Source of all values: a machine-learned model estimating the named method's output, not calculations or measurements. Some random noise has been added.

In the estimated r2SCAN+rVV10 description of Al-ended aluminium diboride-type AlB2(0001) covered first with Cr at 11.0 atoms per nm² and then with Cd(0001) (remark: this method has passed no lab check, and failed one on pairs that react), the relaxed adhesion energy (work per area to split the interface, minimized over which surface keeps the impurity) is about 2.1 J/m².
For a system consisting of TaSi2 on Ge(110) with In on a host lattice site at the interface (remark: an idealized interface), the estimated r2SCAN best-site segregation energy is -0.5 eV.
We consider Ti at an interstitial site immediately neighbouring substitutional Be on the Si site in silicon, for which the estimated HSE06 neutral-pair binding energy is 2.2 eV.
In the estimated HSE06 description of the complex formed when a single Ta interstitial joins a vacant site bordered by two Se in substitutional positions in germanium, the interstitial binding energy (relative to the existing neutral cluster and a distant neutral interstitial, positive if bound) is about 2.72 eV.
Turning to a substitutional P atom in the interfacial region of RuO2 (rutile type)/Si(001) (remark: an idealized interface), the estimated r2SCAN best-site segregation energy amounts to -1.3 eV.
We consider the nearest-neighbour pair of a single S atom replacing Si and one Ag atom in place of a host Si atom in SiGe, for which the estimated HSE06 pair binding energy (neutral charge states, negative if unbound) is about 0.97 eV.
If you need the segregation energy for an interstitial W atom at the ScSn2 (relaxed from COD 2003934)/Si(110) interface (remark: an idealized interface), estimated r2SCAN gives about -1.7 eV.
Modelling the Ag interstitial added to the vacancy-centred P2V cluster in germanium with estimated HSE06, one finds that the sequential binding energy (energy with which the preformed neutral cluster holds one further neutral interstitial) is 3.7 eV.
Property: interfacial dopant segregation energy; system: Sb substituting for Si at the interface between amorphous Mg0.8Al0.2O1.1 and Si(001) (remark: an idealized interface; a learned potential made the glass); estimated r2SCAN value: 0.0 eV.
For In(101)/TiSi2(010) (C54 structure) with B at a coverage of 0.56 ML between film and substrate (remark: this method has passed no lab check, and failed one on pairs that react), the work of separation (relaxed separated slabs minus the joined interface, per unit area, with the impurity on its preferred side) expected from estimated r2SCAN+rVV10 is about 1.5 J/m2.
If you need the binding energy (separated minus paired, all defects neutral) for θ-Al2O3 containing the Pt_Al substitutional defect and one Hf atom in an interstitial position as nearest neighbours, estimated HSE06 gives 5.85 eV.
For the neutral complex binding energy for the nearest-neighbour configuration of a single Y atom replacing Ti and P on the O sublattice in anatase TiO2, the estimated HSE06 value is about 0.4 eV.
For the association energy (energy released on pairing, with all species neutral) of a single Hf interstitial adjacent to the P_Al substitutional defect in LaAlO3, estimated HSE06 yields 2.3 eV.
Estimated r2SCAN puts the segregation energy (negative when the best interface site is more stable than a site inside the semiconductor) for a substitutional Bi atom at an interface site in the Ru2Si (Co2Si type)/Ge(111) stack (remark: an idealized interface) at about -1.7 eV.
For the binding energy (cost of moving the two defects far apart, all species neutral) for substitutional W directly beside the F interstitial in germanium, the estimated HSE06 value is 1.67 eV.
Within estimated HSE06, the neutral complex binding energy for SiGe (F-43m) with the C-on-Si substitution sitting right next to Be substituting for Ge comes to 0.32 eV.
